{"compound": "LiGaCr₄Se₈", "space_group": "F4̄3m", "method": "ML-r²SCAN shifted to the HSE06 gap", "estimated onset above band gap [eV]": 0.423}